# A fitted model's guesses for materials that may not exist

[ML-DFT-r2SCAN] C3 Cu2 Mo2 (10-11) in No. 166: workfunction = 4.7 eV